Predictions of a model fitted to DFT for known or invented materials:

[ML-r2SCAN+rVV10 with HSE06 band edges] monolayer WSe2 on CoSi2(110) (remark: this method failed a lab check): n-type SBH = 0.9 eV
[ML-r2SCAN with HSE06 band edges] Th2N2Po (I4/mmm), N on Po's site, in the growth that favours it most (remark: further charges may be stable): energy of defect formation with the Fermi level at the gap centre = 2.6 eV